Q: What does ML-DFT-r2SCAN give for Be2TlCl5 (space group P31m)?
A: The formation energy with SOC is -1.53 eV/atom.

Task: estimate the ML-DFT-r2SCAN result for MnGe3 (space group P63/mmc).
Answer: imaginary part of the interband dielectric function at 3 eV 20.4